| formula | symmetry | method | absorptance averaged over the solar spectrum in the opaque limit [%] |
|---|---|---|---|
| Y3Mg4Au | P4/mmm | ML-r²SCAN | 38.6 |
| Se4RhIr3 | P4/mmm | ML-r²SCAN | 50.0 |
| CaMn2NbAl10Mo2 | P4/mmm | ML-r²SCAN | 44.5 |
| Y2NiC | Cmcm | ML-r²SCAN | 50.1 |
| NiRhZn | R3 | ML-r²SCAN | 33.9 |
| Mn4GaNiPd2 | P-1 | ML-r²SCAN | 42.7 |
| Pd6MnGe2 | P-62m | ML-r²SCAN | 40.3 |
| YPdAl3 | Pnma | ML-r²SCAN | 42.5 |
| TiNb2Zn3Sn2 | Cmm2 | ML-r²SCAN | 47.3 |
| Co2Pt3Cu | P4/mmm | ML-r²SCAN | 30.1 |
| Ba2Ag4ZnW3 | P-4m2 | ML-r²SCAN | 43.0 |
| SrPtGa3 | Cmcm | ML-r²SCAN | 38.5 |
| Sc3GaB4 | P-3 | ML-r²SCAN | 47.6 |
| Ru3ScN | Pm-3m | ML-r²SCAN | 44.6 |
| Sr2AuZn3 | Fmmm | ML-r²SCAN | 28.5 |
| CaYIn2 | P4/mmm | ML-r²SCAN | 40.2 |
| Cr9Cu2Ir3Rh2 | R-3m | ML-r²SCAN | 35.0 |
| Y8SiP3S3 | R-3m | ML-r²SCAN | 60.4 |
| Ca2IrInSb | P21/c | ML-r²SCAN | 52.1 |
| Ca5MgGa2 | I4/mcm | ML-r²SCAN | 32.1 |
| HfSe | P-6m2 | ML-r²SCAN | 53.5 |
| La4AgIn | P21/m | ML-r²SCAN | 35.8 |
| Sr4Zn4Ag3Au | P-6m2 | ML-r²SCAN | 28.6 |
| LaIn7CuSn8Au2 | P4/nmm | ML-r²SCAN | 21.2 |